{"compound": "Ga2AlSe3", "space_group": "P-31m", "method": "ML-r2SCAN+rVV10", "ΔEf [eV per atom]": -0.7}
{"compound": "ThCo2P2Os6O4", "space_group": "P1", "method": "ML-r2SCAN", "ΔEf [eV per atom]": -1.0}
{"compound": "BaAgHfTe3", "space_group": "P21/m", "method": "ML-r2SCAN+rVV10", "ΔEf [eV per atom]": -1.1}
{"compound": "RbY3Zr2O9", "space_group": "P2_1/m", "method": "ML-PBEsol", "ΔEf [eV per atom]": -3.4}
{"compound": "Rh2IrCu", "space_group": "P4/mmm", "method": "ML-r2SCAN", "ΔEf [eV per atom]": 0.0}
{"compound": "Sr3Nb2VAg3O12", "space_group": "P2_1/m", "method": "ML-r2SCAN", "ΔEf [eV per atom]": -2.4}
{"compound": "La3AuC", "space_group": "Pnma", "method": "ML-r2SCAN", "ΔEf [eV per atom]": -0.5}
{"compound": "SrAgP", "space_group": "P6_3/mmc", "method": "ML-r2SCAN", "ΔEf [eV per atom]": -0.9}